Compound  Space group  Functional  Remark  Result
CuPt2Mg4Si  P-6m2, hexagonal  ML-DFT (r2SCAN)  probably metallic, and in good metals electrons carry most of the heat  lower limit of lattice thermal conductivity 0.91 W/(m K)
In2Au5  Ibam, orthorhombic  ML-DFT (r2SCAN)  -  lowest volume plasmon energy E_p 9.9 eV